ML-DFT (r2SCAN) gives Al₂TeH₂Se (space group Pna2₁, #33) a high-frequency dielectric constant of 5.23.
ML-hybrid DFT (HSE06) predicts that V₂Cs₄O₃S₄ (space group P1̄, #2) has a high-frequency dielectric constant of 3.41.
ML-HSEsol predicts that Sr3Ge2Sb4 (space group P21/c) has a high-frequency dielectric constant of 11.5.
ML-r2SCAN and r2SCAN+rVV10 predicts that ScTl₃P₄ (space group I4̄3m, #217) has a high-frequency dielectric constant of 15.6.
ML-DFT (r2SCAN) predicts that KBiTe2 (space group Cm) has a high-frequency dielectric constant of 11.5.
ML-hybrid DFT (HSE06) gives Bi3TaO7 (space group C2221) a high-frequency dielectric constant of 5.65.
ML-hybrid DFT (HSE06) gives Pd₃Ca₂O₈ (space group C2/m, #12) a high-frequency dielectric constant of 5.52.
ML-DFT (r2SCAN) gives Ge₂YAsO₆ (space group C2/c, #15) a clamped-ion permittivity ε∞ computed with the r2SCAN functional of 3.73.
ML-hybrid DFT (HSE06) predicts that PdAlCaF₉ (space group I4/m, #87) has a high-frequency dielectric constant of 2.26.
ML-DFT (r2SCAN) gives BiCaBr3Cl2 (space group Pnma) a high-frequency dielectric constant of 3.74.
ML-hybrid DFT (HSE06) gives Sn₈Zn₁₆O₃₁Se (space group Cm, #8) a high-frequency dielectric constant of 4.00.
ML-DFT (r2SCAN) gives C₁₇H₁₁ClO₂ (space group P2₁, #4) a clamped-ion permittivity ε∞ computed with the r2SCAN functional of 3.19.